crystal	symmetry	theory	estimated band gap [eV]
NiMnPO	P4/nmm	ML-HSE06	0.00
La3SnTe2	Immm	ML-HSE06	0.00